Properties predicted by machine learning for possibly hypothetical materials (not calculations).

We ran ML-r2SCAN+rVV10 with HSE06 band edges on Cu3Au (111) bonded to SrO (001) and found that its barrier height Φ_Bn is 2.6 eV.
When Ca (001) bonded to quartz-structured GeO2 (0001) is calculated with ML-r2SCAN+rVV10 with HSE06 band edges, the barrier height Φ_Bn is 0.4 eV.